# ML estimates for materials that may not exist

When Ti5FePd6 (Immm) is calculated with ML-r²SCAN, the Drude plasma energy ħΩ_p is 3.03 eV. We ran ML-r²SCAN on Sr3Zn2Ga9Ag (No. 119) and found that its Drude plasma energy ħΩ_p is 4.40 eV. When ordered Hf0.5Ti2.5In (No. 139) is calculated with ML-r²SCAN, the Drude plasma energy ħΩ_p is 2.38 eV. When Ni3SnP (No. 162) is calculated with ML-r²SCAN, the Drude plasma energy ħΩ_p is 4.31 eV. When LaScZr4 (F-43m) is calculated with ML-r2SCAN, from the Fermi surface, the average unscreened plasma frequency is 3.03 eV. We ran ML-r²SCAN on SrCa4Ga (No. 63) and found that its Drude plasma energy ħΩ_p is 2.08 eV. When RuIrO4 (No. 109) is calculated with ML-r²SCAN, the Drude plasma energy ħΩ_p is 2.34 eV. When Y3Al6Zn8Cu3Rh4 (No. 146) is calculated with ML-r²SCAN, the Drude plasma energy ħΩ_p is 3.54 eV.